Estimates for ideal, clean interfaces

{"formula": "rhombohedral RbTbSe₂(101̄1)/hexagonal gallium nitride (101̄0)", "xc": "estimated r2SCAN+rVV10", "work of separation [J/m²]": 0.6}
{"formula": "hexagonal scandium diboride (112̄0)/cubic HfW₂(100)", "xc": "estimated r2SCAN+rVV10", "work of separation [J/m²]": 5.49}
{"formula": "tetragonal Hf₃Ge₂(100)/tetragonal molybdenum dioxide (100)", "xc": "estimated r2SCAN+rVV10", "work of separation [J/m²]": 2.68}
{"formula": "Nb(110) on YSi(010) (CrB structure)", "xc": "estimated r2SCAN+rVV10", "remark": "this method has passed no lab check, and failed one on pairs that react", "work of separation [J/m²]": 2.35}
{"formula": "cubic YMg(100)/cubic LuMg(111)", "xc": "estimated r2SCAN+rVV10", "work of separation [J/m²]": 1.86}
{"formula": "defect chalcopyrite zinc indium selenide (100)/cubic zinc selenide (100)", "xc": "estimated r2SCAN+rVV10", "work of separation [J/m²]": 0.6}
{"formula": "I-42d AgInTe2(110) on F-43m TbNiSb(110)", "xc": "estimated r2SCAN+rVV10", "work of separation [J/m²]": 1.37}
{"formula": "Fm-3m BaF2(111) on P63mc PbI2(0001)", "xc": "estimated r2SCAN+rVV10", "work of separation [J/m²]": 0.25}
{"formula": "CsCl-type TbMg(100)/anti-ThCr2Si2-type Gd₂BiO₂(103)", "xc": "estimated r2SCAN+rVV10", "work of separation [J/m²]": 1.92}
{"formula": "zinc(0001) on top of Hf-terminated hafnium diboride (0001)", "xc": "estimated r2SCAN+rVV10", "remark": "this method has passed no lab check, and failed one on pairs that react", "work of separation [J/m²]": 3.13}
{"formula": "face-centered cubic platinum(111)/rhombohedral MgB₉N(0001)", "xc": "estimated r2SCAN+rVV10", "remark": "this method failed a lab check: work of separation", "work of separation [J/m²]": 4.64}
{"formula": "tantalum nitride (101̄0) [P6̄2m]/cubic scandium antimonide (100)", "xc": "estimated r2SCAN+rVV10", "work of separation [J/m²]": 2.43}
{"formula": "cubic FeNi₃(100)/titanium disilicide (010) [Cmcm]", "xc": "estimated r2SCAN+rVV10", "work of separation [J/m²]": 6.07}
{"formula": "tetragonal Ti₅Te₄(110)/tetragonal Y₂BiO₂(101)", "xc": "estimated r2SCAN+rVV10", "work of separation [J/m²]": 1.36}
{"formula": "I4/mmm Gd2BiO2(103) on Pm-3m PrCd(110)", "xc": "estimated r2SCAN+rVV10", "work of separation [J/m²]": 1.56}
{"formula": "cubic Pd₃Sn(111)/NiAs-type rhodium monotelluride (101̄0)", "xc": "estimated r2SCAN+rVV10", "work of separation [J/m²]": 1.41}